crystal; symmetry; case; functional; remark; result
Hg3UTe2Cl6; P21/c; -; ML-r2SCAN+rVV10; -; effective mass of a hole (m*h) 9.2 mₑ
Si3O4; Pbam; (1 1 0) surface plane, from the bulk band edges; ML-r²SCAN; -; ionisation energy 5.63 eV
LaFeO3; Pm-3m; V_{La} migration, ion charge: 3, path: the easiest; ML-r2SCAN on a learned potential's paths; -; activation energy for migration 3.96 eV
GaAs (110) [F-43m]/Ca2GeO4 (010) [Pnma] heterojunction, lattice match 2; -; -; ML-r2SCAN+rVV10 with HSE06 band edges; -; ΔEv (GaAs relative to Ca2GeO4) 3.33 eV
RhZn15; P-6m2; -; ML-PBEsol + spin-orbit coupling; -; bulk resistivity at room temperature 11.0 uOhm cm
a-Y0.8Zr0.2O1.6 on a GaSb substrate; -; -; ML-r2SCAN with hybrid band edges; "a learned potential made the glass; this method failed a lab check"; conduction band discontinuity (barrier for electrons) 2.11 eV
AgHgBr3; Pmn21; (0 1 0) surface plane; ML-r2SCAN+rVV10; -; γ_surf 0.18 J m-2
film of Pb (111) on GeO2 (110) (rutile structure); -; -; ML-r2SCAN+rVV10; this method failed a lab check; ideal work of separation (W_sep) 0.82 J m-2
Zr3Si2 on a GaN (0001) substrate; -; -; ML-r2SCAN with HSE06 band edges; this method failed a lab check; electron barrier height 0.45 eV
KNbO3/AlIn0.75Lu0.25O3 heterojunction (substrate: SrZr0.25Sn0.75O3(001)); -; -; an ML model of a dielectric-dependent hybrid + spin-orbit coupling; this method failed a lab check; ΔEc (AlIn0.75Lu0.25O3 relative to KNbO3) 1.72 eV
Ba4GeO3; Cmmm; -; ML-r²SCAN; -; bulk resistivity at room temperature 97 uOhm cm
B21.1In13.3Mg7O58.6 glass; -; -; ML-r²SCAN; a learned potential made the glass; static k value 9.0
ScGaTe2Se; C2221; (1 0 1) surface plane; ML-r2SCAN+rVV10; -; ionisation energy 5.58 eV
film of TiN (001) on WSi2 (101) (molybdenum disilicide type); -; -; ML-r2SCAN+rVV10; this method failed a lab check; ideal work of separation (W_sep) 1.81 J m-2
Os (0001) contact to 1L-PdSe2; -; -; ML-r2SCAN+rVV10; -; unrelaxed separation energy per unit area 3.63 J m-2
Ti3Nb3CoGeB6; P-4m2; -; ML-r²SCAN; -; estimated E_gap 0.00 eV
K3In2AlTe6; I4/mcm; -; ML-r²SCAN; -; high-frequency dielectric constant ε∞ (r2SCAN) 6.34
CaAgAs; P63/mmc; -; ML-HSE06; -; estimated E_gap 0.32 eV
La16.7Al11.4Si9.9O62 glass; -; -; ML-r²SCAN; a learned potential made the glass; E_form -3.38 eV atom⁻¹
monolayer WSSe (S side down) on Rh(111); -; -; ML-r2SCAN+rVV10 with HSE06 band edges; this method failed a lab check; electron barrier height 0.80 eV
AgCdInS3; Cm; Cd on Ag's site; ML-HSE06; further charges may be stable; trap level Et − Ev (+/0) 1.21 eV
TaNb3GeMo2Ru2; R3; (10-11) surface plane; ML-r2SCAN+rVV10; -; WF 4.09 eV
Rb28Tl3AgI26Cl7; P2/m; -; ML-r2SCAN+rVV10; -; shear modulus of elasticity 6.3 GPa
CaAg on an α-Ga2O3 (0001) substrate; -; -; ML-r²SCAN; -; interfacial energy γ -3.53 J m-2